Machine-learning estimates for possibly hypothetical materials (not simulated directly).

Formula  Symmetry  Theory  Debye temp. (from avg. phonon frequency) [K]
Co2TiSi  I-42m  ML-DFT (r2SCAN)  485
AgSnIn2Te2S2  C2  ML-r2SCAN+rVV10  241
SrPtTeO6  P312  ML-DFT (r2SCAN)  731
Cu2CdGeSe4 (copper cadmium germanium selenide)  I-42m  ML-DFT (r2SCAN)  274
PbMnTi2O6  P4_2mc  ML-r2SCAN+U  638
ordered Ba0.5Ca0.5Al2O4  P-31m  ML-DFT (r2SCAN)  819
Be2Sn2Sb3As  C2  ML-r2SCAN+rVV10  400
YAuAg  P63mc  ML-DFT (r2SCAN)  191
Ag15Si4  I-43d  ML-DFT (r2SCAN)  245
PdSe (palladium(II) selenide)  P4_2/m  ML-DFT (r2SCAN)  314
Ba4Ta2TeO12  R3m  ML-DFT (r2SCAN)  609
PuNb2FeO8  P-1  ML-r2SCAN+U  666